A fitted model's guesses for known or invented materials (not simulated directly):

[ML-r2SCAN+rVV10] trigonal Lu5 O12 P3 in #165: modulus of rigidity = 59 GPa
[ML-r2SCAN+rVV10 with HSE06 band edges] hexagonal Sr1 Te1 in #186, F_Te, Δμ at the growth limit of lowest defect ΔH_f (remark: further charges may be stable): formation energy (E_F = E_g/2) = 0.8 eV
[ML-DFT (r2SCAN)] orthorhombic Al3 Pd2 Pt3 in #71, (121) face: surface energy per unit area = 1.6 J m-2
[ML-DFT (r2SCAN)] melt-quenched amorphous Bi68Y14Si18 (at.%) (remark: a learned potential made the glass; the modulus is about 15% above a fully relaxed glass's): tensile modulus = 35 GPa
[ML-DFT (r2SCAN)] trigonal F6 Rb1 Rh1 Zn1 in #163: CBM effective mass = 24 mₑ
[ML-r2SCAN+rVV10] trigonal Ag1 Br8 Ga2 K1 in #147: predicted band gap = 2.9 eV
[ML-HSE06 with spin–orbit coupling] junction between InxAl1−xN (x = 0.25) and MgxZn1−xO (x = 0.375), pseudomorphic on ZnO(0001) (remark: this method failed a lab check): conduction band offset of Mg0.375Zn0.625O with respect to In0.25Al0.75N = 0.0 eV
[ML-DFT (r2SCAN)] orthorhombic Co5 Ga6 Mn1 in #71, (103) face: surface energy per unit area = 1.6 J m-2